Output of a DFT surrogate:

- Hf₂Zr₃Mn₆Ga₉Pd₁₈ (Immm, #71), interchange of one Ga atom and one Mn atom, charge: 0: ML-DFT-r2SCAN total energy change on exchanging the positions of two nearby atoms 0.31 eV
- MgZn₃O₄ (Pmn2₁, #31), interstitial H atom: ML-r2SCAN with HSE06 band edges (remark: further charges may be stable) (+1/0) level relative to the valence band maximum 3.16 eV
- La₄RuAg (C2/c, #15): ML-DFT-r2SCAN plasma frequency ωp 2.14 eV
- amorphous Ga0.5Ba0.5O0.76N0.33 on GaN: ML-r2SCAN with hybrid band edges (remark: a learned potential made the glass; this method failed a lab check) conduction band discontinuity (Ga₀.₅Ba₀.₅O₀.₇₆N₀.₃₃ relative to GaN) 0.52 eV